# Learned estimates of DFT results for materials that may not exist (not first-principles results)

Crystal	Symmetry	Theory	Shear modulus μ [GPa]
ScMo<sub>2</sub>GaC<sub>2</sub> (scandium molybdenum gallium carbide)	P6<sub>3</sub>/mmc	ML-r²SCAN	122
ZrMo2C2	Immm	ML-r²SCAN+rVV10	144
Ti<sub>4</sub>Si (titanium silicide)	C2/m	ML-r²SCAN	56
Sc-Ir-Sn compound ScIr<sub>3</sub>Sn<sub>2</sub>	P-6m2	ML-r²SCAN	70
RaZnAs9P	Pmn21	ML-r²SCAN	21
Sc-Hf-Co compound ScHf<sub>2</sub>Co	Pnma	ML-r²SCAN	39
Cs5Ni2O2F5	I4/mmm	ML-r²SCAN+U	15
ScFe4Cr3	P4/mmm	ML-r²SCAN	62